| crystal | symmetry | method | volume [Å³ per atom] |
|---|---|---|---|
| Cs3BaTlGeSe6 | P-1 | ML-r²SCAN+rVV10 | 36.6 |
| Y2Cu4P5 | I4/mmm | ML-r²SCAN | 16.2 |